| formula | space group | method | ΔHf [eV/atom] |
|---|---|---|---|
| Hf2Zn2SnSc | P-6m2 | ML-DFT (r2SCAN) | -0.38 |
| Al3Hg6Te8Pt5 | I4/mmm | ML-DFT (r2SCAN) | -0.38 |